Approximate values: calculated results with some random noise added.

With the approximate HSE06 functional, the association energy for neutral defects (isolated defects minus complex) for F on O's site next to Ge on Y's site in cubic Y2O3 (Ia-3) works out to 3.41 eV.
With exchange and correlation described by approximate PBE0, the (−/2−) defect level above the top of the valence band for the ($\mathrm{Lu_{Hf}}$ + $\mathrm{Li_{i}}$) complex in monoclinic hafnium oxide (P2$_1$/c) (remark: some electrons of Lu_Hf–Li_i(-1) may be the host's own; some electrons of Lu_Hf–Li_i(-2) may be the host's own) is about 5.55 eV.
For the conduction band discontinuity ΔE$_c$ (positive if higher in KSbO$_3$) for the interface of SrTi$_x$Ge$_{1-x}$O$_3$ (x = 0.75) with KSbO$_3$ on a (001) SrTi$_{0.75}$Ge$_{0.25}$O$_3$ substrate (remark: this method failed a lab check: barrier for electrons), the approximate dielectric-dependent hybrid+SOC value is about -2.5 eV.
Result for the ($\mathrm{C_{Ga}}$ + $\mathrm{F_{N}}$) complex in wurtzite gallium nitride (P6$_3$mc), approximate r2SCAN level, E(d = 3.73 Å) − E(nearest pair) for q = +3 (lowest found): 1.7 eV.
The approximate r2SCAN (Ansatz, mesh ang: 32) result for the E$_{seg}$ per defect of a Σ27(115) cobalt grain boundary with silicon replacing the host atom at the crowded site is -0.51 eV.
Our approximate r2SCAN estimate of the dopant energy on the Si sublattice deep inside Si$_{0.25}$Ge$_{0.75}$, relative to the primary interface site for N in place of Ge or Si at the interface of Ge on Si0.25Ge0.75(001) (1.59×10¹⁴ per cm²) (remark: another sort of site lies lower; the alloy is an ordered stand-in) is 0.10 eV.
Here the association energy for neutral defects (isolated defects minus complex) for the ($\mathrm{N_{O}}$ + $\mathrm{v_{Y}}$) complex in C-type yttrium oxide is given by approximate HSE06 as about 5.01 eV.
